Machine-learning estimates, not calculations

Task: estimate the estimated r²SCAN+rVV10 result for Pm-3m Fe4N(111) on I4/mcm Zr2Ni(110).
Answer: separation work 4.57 J m⁻²